Calculated results with some random noise added

beta-Si3N4 (space group P63/m), Al_Si-C_Si pair by approximate HSE06 → -1/-2 transition level relative to the CBM (downward) 1.05 eV
diamond (C), carbon vacancy by approximate HSE06 → charge transition level (+2/+1) below the conduction band minimum 5.23 eV
4H-SiC, vacancy of C next to a vacancy of C by approximate HSE06 → transition level below conduction band (+1/0) 1.29 eV
silicon, Si vacancy paired with Zn substituting for Si at nearest-neighbour distance by approximate HSE06 → transition level below conduction band (0/-1) 0.43 eV
monoclinic ZrO2, substitutional nitrogen on the oxygen sublattice next to a vacancy on the oxygen site by approximate HSE06 (remark: the host may rearrange around N_O–v_O(+7); N_O–v_O(+7) may not be converged; N_O–v_O(+6) may not be converged) → +7/+6 level below the conduction band minimum 4.51 eV
polar orthorhombic HfO2, 1NN complex of N on the O sublattice with the O monovacancy by approximate HSE06 (remark: a level of N_O–v_O may be missing) → 0/-1 thermodynamic level below the CBM 2.17 eV
ZrSiO4 (space group I41/amd), one La atom in place of a host Zr atom paired with an empty O lattice site at nearest-neighbour distance by approximate HSE06 → E_C − ε(+1/-1) 2.81 eV